Calculated results with some random noise added

Q: What does approximate HSE06 give for the nearest-neighbour configuration of an extra H atom between lattice sites and a single Ta atom replacing Hf in m-HfO2?
A: The energy released by the reaction Ta_Hf(+1) + H_i(+1) → Ta_Hf–H_i(+2) is -0.33 eV.